MgTcSeO6 bilayer by ML-r2SCAN+rVV10 (remark: this method failed a lab check) -> work of separation 0.46 J/m²
PbFe2Br8 [C2/m] by ML-HSE -> predicted band gap 2.6 eV
tetragonal SmIrSi3 [I4mm], (310) facet by ML-r²SCAN -> work function 4.2 eV
triclinic Ag4RuO4 [P-1] by ML-r²SCAN -> shear modulus 15 GPa
Cu(111) bonded to CuAlO2(01−12) (delafossite type) by ML-r2SCAN+rVV10 (remark: this method failed a lab check) -> work of separation 1.2 J/m²
melt-quenched amorphous Si22.5Al9.4Y9O31.9N27.2 by ML-r2SCAN+rVV10 (remark: a learned potential made the glass) -> formation energy -2.3 eV/atom
rhombohedral Er2PdCu3 [R-3m] by ML-r²SCAN -> formation energy -0.4 eV/atom
tetragonal barium molybdate(VI) [I41/amd] by ML-r²SCAN -> predicted band gap 4.4 eV
orthorhombic Sr2ZnO3 [Pnma], Cl at the O position (Cl_{O}) by ML-r2SCAN with HSE06 band edges (remark: further charges may be stable) -> transition level above valence band (+1/0) 4.3 eV
Ni8Rh6Zn [P-1], (001) surface by ML-RPBE -> adsorption energy of CO by RPBE -1.6 eV
crystalline CrTa on top of a-Al2O3, interfacial oxygen 4.5 nm⁻² by ML-r²SCAN (remark: a learned potential made the glass) -> unrelaxed work of separation 2.3 J/m²
trigonal MgZnCu8Sn4Hg2Te16 [P-3m1] by ML-HSE -> predicted band gap 0.0 eV